1. Ge/Lu₀.₆La₀.₄O₁.₅ interface: ML-r2SCAN with hybrid band edges (remark: a learned potential made the glass; this method failed a lab check) ΔEc (insulator minus the semiconductor) 2.81 eV
2. AgTeO₄ in P2₁/c: ML-r2SCAN+U ΔEf -0.77 eV atom⁻¹
3. MgZnAl4S8 in F-43m: ML-r2SCAN and r2SCAN+rVV10 static dielectric constant κ 10.0
4. BiSbTe₃ in R3̄m, Al replacing Te: ML-HSE (remark: further charges may be stable) (+/0) defect level above the top of the valence band 0.29 eV
5. SrTe(100) on a Ge(110) substrate: ML-r2SCAN+rVV10 with HSE06 band edges valence band offset Ev(film) − Ev(substrate) -1.24 eV
6. Au₄Hf₂C₅ in R3̄m: ML-r²SCAN modulus of rigidity (G) 66 GPa
7. CaBN in Cmcm: ML-r²SCAN modulus of rigidity (G) 70 GPa
8. film of Nb₃Te on In₂AsP(110): ML-r²SCAN interfacial energy 0.32 J m⁻²
9. TaYTe₄ in Cm: ML-HSE estimated band-gap energy 0.00 eV
10. CaCd₂As₂(0001) on a GaAs(110) substrate: ML-r2SCAN+rVV10 with HSE06 band edges valence band offset Ev(film) − Ev(substrate) 0.29 eV
11. NaF(100) on top of BaO₂(001): ML-r2SCAN+rVV10 (remark: this method failed a lab check) ideal work of separation (W_sep) 0.36 J m⁻²
12. VMgSb₂ in P3̄m1, (101̄0) surface plane: ML-RPBE E_ads(S) from RPBE -1.18 eV
13. Ga₂CuY₃ in Pnma: ML-r²SCAN modulus of rigidity (G) 34.8 GPa
14. W₃Pd₂SrBa₆O₁₈ in P3̄m1: ML-HSE estimated band-gap energy 2.86 eV
15. amorphous As₀.₅₂Se₀.₁₅S₀.₃₃: ML-HSE (remark: a learned potential made the glass) estimated energy gap excluding band tails 2.29 eV
16. SrMn3(PO4)3 in Imma, (121) surface, from the bulk band edges: ML-r2SCAN+U E_vac − E_VBM 6.05 eV
17. RaPbB₂O₆ in R3̄: ML-r²SCAN (remark: without LO-TO splitting) highest-frequency Γ mode without LO–TO splitting 1226 cm-1
18. Al₀.₅Ga₀.₅As/ZnS₀.₆₂₅Se₀.₁₈₇₅Te₀.₁₈₇₅ heterojunction on a (001) ZnSe₀.₉₃₇₅Te₀.₀₆₂₅ substrate: ML-HSE06 + SOC (remark: this method failed a lab check) conduction band offset Ec(second layer) − Ec(first layer) -0.27 eV
19. RhNa₂H₂F₈ in C2/m: ML-r²SCAN static dielectric constant κ 5.19
20. amorphous B₀.₄₉Si₀.₃₅C₀.₁₆ (density 1.960 g/cm³): ML-r2SCAN+rVV10 (remark: a learned potential made the glass) elastic modulus (E) 126 GPa
21. Cd₂TeO₅ in Imm2: ML-HSE clamped-ion dielectric permittivity ε(∞) 3.84
22. Sn₃SiO₈ in P4̄3m: ML-r²SCAN (remark: without LO-TO splitting) highest-frequency Γ mode without LO–TO splitting 879 cm-1
23. Cd3BeTe4 in I-42m, Cd on Be's site, in the growth that favours it most: ML-r2SCAN with HSE06 band edges (remark: further charges may be stable) defect formation energy at mid-gap 0.01 eV
24. Cr2NiRh9 in P4/mmm, (101) surface: ML-r²SCAN surface formation energy 2.51 J m⁻²
25. amorphous In85Si15 oxide: ML-r2SCAN+rVV10 (remark: a learned potential made the glass) formation energy per atom (E_form) -1.98 eV atom⁻¹
26. GaMgON in Pca2₁, N vacancy: ML-DD-RSH-CAM (remark: further charges may be stable) (+/0) defect level above the top of the valence band 4.12 eV
27. In₀.₅Ga₀.₅P/GaAs₀.₈₁₂₅P₀.₁₈₇₅ heterojunction on a (001) InP substrate: ML-HSE06 + SOC (remark: this method failed a lab check) valence band offset Ev(first layer) − Ev(second layer) -0.40 eV
28. monolayer h-BN on Sn(100): ML-r2SCAN+rVV10 with HSE06 band edges (remark: this method failed a lab check) n-type SBH 2.83 eV
29. Pt(100) on top of Ca₅P₃O₁₂F(112̄0): ML-r2SCAN+rVV10 (remark: this method failed a lab check) ideal work of separation (W_sep) 0.82 J m⁻²
30. ZnCl₂(110) on a CdTe(110) substrate: ML-r2SCAN+rVV10 with HSE06 band edges valence band offset Ev(film) − Ev(substrate) -2.65 eV
31. Zn₄Y₃Sr in P4/mmm, pair of Zn_Y and Y_Zn antisite defects, charge: 0: ML-r²SCAN formation energy of a pair of neighbouring anti-site defects 1.79 eV
32. SnPtSb in P2₁3: ML-r²SCAN estimated band-gap energy 0.00 eV